Surrogate-model predictions

crystal, space group, case, theory, remark, result
m-hafnia, -, Na_Hf–Ta_Hf complex, ML-estimated HSE06 hybrid DFT, shallow levels aren't counted, trap depth E_c − E_t (0/2-) 4.3 eV
monoclinic zirconium dioxide, #14, Ti_Zr–Ti_Zr complex, ML-predicted HSE06 hybrid DFT, -, "binding energy E_b ((Ti_Zr-Ti_Zr) (q = +2) formed from Ti_Zr (q = +1) + Ti_Zr (q = +1), energy released on pairing) 0.03 eV"
α-Al2O3, R-3c, B on Al's site next to Na on Al's site, estimated HSE06 hybrid DFT, -, "binding energy E_b ((B_Al-Na_Al) (q = +1) formed from B_Al (q = +1) + Na_Al (q = 0), energy released on pairing) 1.29 eV"